Machine-learning estimates for possibly hypothetical materials (not simulated directly)

We ran ML-DFT-r2SCAN on Na2BaMg(PO4)2(01-12) surface (P-3) and found that its γ_surf is 0.79 J m-2.